SnF4 (I41/amd) | ML-r²SCAN + SOC | valence-band linear Rashba/Dresselhaus spin-splitting coefficient: 0.0000 eV Å
C20H20Br2O6 (P-1) | ML-r²SCAN + SOC | valence-band linear Rashba/Dresselhaus spin-splitting coefficient: 0.0000 eV Å